material=OsSn0.4Pb1.6, property=ML-estimated Young modulus, value=120 GPa

Exercise 4. Use the fact that the ML-estimated Young's modulus of Br2O11Te4Ti2 is 59 gigapascals.

Here we consider Ti0.83W0.17C, which has an ML-estimated Young's modulus of 514 gigapascals.

EuCo1.85Ni0.15As2 has an ML-estimated modulus of elasticity of approximately 108 GPa.